Estimates, from a fitted model

For each compound: ML-estimated forbidden gap [electron volts]; ML-estimated Debye temperature Θ_D [K]; ML-estimated highest phonon frequency [cm⁻¹]
CdAl₄P₄Ga: 1.74 382 463
CdS₀.₉Se₀.₁: 2.27 212 299
CsErBe0.8Cd0.2Te3: 1.87 151 337
Si₀.₇₅Ge₀.₂₅O₂: 7.32 510 1158
Cd₆.₇₂Mn₀.₂₈GeSe₅I: 1.49 171 241
Ce₆Ag₃S₁₀I (Pnma): 2.16 243 292
KCdP: 1.05 259 254
BiYSe₃ (Cmcm): 0.58 195 197
Ga₂Si₃F: 1.19 404 463
Te₀.₄SnS₀.₆ (R3m): 0.64 190 216
GdScSe₃: 1.24 246 254
Cu₃Hf₂O₇: 2.21 412 710
CsPbBr1.6Cl1.4: 2.56 132 153
Cs₃Fe(OH)₆: 3.11 217 2710
Dy2Co2Se2O3: 1.39 269 539
BiWBrO₃: 2.09 208 782